Estimates from a network trained on simulations for known or invented materials (not simulated directly)

Formula & Symmetry & Case & Functional & Result \\
\hline
AuTa2S6 & P63/m & - & ML-r2SCAN+rVV10 & interband imaginary permittivity ε″ at 1.5 eV 4.56 \\
CdZn3S4 & P-43m & at 300 K & ML-DFT-r2SCAN & τ_median of heat-conducting phonons 78 ps \\
cubic CaHfN2 & I-43m, cubic & - & ML-DFT-HSE06 & predicted minimum vertical gap between the valence and conduction bands 1.85 eV \\
interface of In0.0625Al0.5Ga0.4375As0.1875Sb0.8125 with CdS, pseudomorphic on InAs0.5625P0.4375(110) & - & - & ML-HSE06 + SOC & predicted Eg(In0.0625Al0.5Ga0.4375As0.1875Sb0.8125) 1.14 eV \\
trigonal ordered K0.5Li1.5S & P-3m1, trigonal & at T = 300 K & ML-r2SCAN+rVV10 & percentage of κ_lat carried by phonon coherences 5.7 \\
tetragonal RhPd6Ag & P4/mmm, tetragonal & - & ML-DFT-r2SCAN & VLT (10 nm film) 20.6 % \\
cubic Be18Sn6H2N3Cl & Fm-3m, cubic & - & ML-r2SCAN+rVV10 shifted to the HSE06 gap & real refractive index (589 nm) 4.54 \\
monoclinic ZrZnPtS2 & C2/m, monoclinic & - & ML-DFT-r2SCAN & energy of the lowest plasmon mode 18.6 eV \\